# Output of a DFT surrogate for materials that may not exist

formula	theory	remark	electron barrier [eV]
interface between ZrH and Si(001), with segregated Cl	ML-r2SCAN with HSE06 band edges	this method failed a lab check	0.3